Task: estimate the ML-r²SCAN+rVV10 result for Ag(111) on Ti-ended TiB2(0001) (aluminium diboride structure) (remark: this method failed a lab check).
Answer: interfacial cleavage energy 3.38 J m⁻²

Task: estimate the ML-r²SCAN+rVV10 result for thallium(0001) bonded to germanium dioxide (100) (rutile type) (remark: this method failed a lab check).
Answer: interfacial cleavage energy 0.54 J m⁻²

Q: What does ML-r²SCAN+rVV10 give for yttrium(0001) bonded to cubic perovskite-structured strontium molybdate(IV) (110) (remark: this method failed a lab check)?
A: The interfacial cleavage energy is 3.06 J m⁻².

Q: What does ML-r²SCAN+rVV10 give for Na(110) on VN(110) (rock salt structure) (remark: this method failed a lab check)?
A: The interfacial cleavage energy is 1.54 J m⁻².

Q: What does ML-r²SCAN+rVV10 give for cobalt(0001) bonded to α-MoB-structured tungsten monoboride (110) (remark: this method failed a lab check)?
A: The interfacial cleavage energy is 4.15 J m⁻².

Q: What does ML-r²SCAN+rVV10 give for rhenium(0001) bonded to fluorite-structured nickel disilicide (111) (remark: this method failed a lab check)?
A: The interfacial cleavage energy is 3.75 J m⁻².

Q: What does ML-r²SCAN+rVV10 give for Pt(111) on S-ended Ti2SC(0001) (211 MAX structure) (remark: this method failed a lab check)?
A: The interfacial cleavage energy is 1.95 J m⁻².

Q: What does ML-r²SCAN+rVV10 give for hafnium(0001) bonded to Si-terminated W5Si3-structured pentatungsten trisilicide (110) (remark: this method failed a lab check)?
A: The interfacial cleavage energy is 4.11 J m⁻².

Q: What does ML-r²SCAN+rVV10 give for calcium(001) bonded to bixbyite-structured yttrium oxide (110) (remark: this method failed a lab check)?
A: The interfacial cleavage energy is 1.05 J m⁻².

Task: estimate the ML-r²SCAN+rVV10 result for silver(001) bonded to Ti-terminated 211 MAX-structured Ti<sub>2</sub>AlC(0001) (remark: this method failed a lab check).
Answer: interfacial cleavage energy 3.28 J m⁻²

Q: What does ML-r²SCAN+rVV10 give for cadmium(0001) bonded to monoclinic tungsten trioxide-structured tungsten trioxide (−101) (remark: this method failed a lab check)?
A: The interfacial cleavage energy is 0.56 J m⁻².

Task: estimate the ML-r²SCAN+rVV10 result for potassium(110) bonded to lithium niobate-structured lithium tantalate (11−20) (remark: this method failed a lab check).
Answer: interfacial cleavage energy 0.67 J m⁻²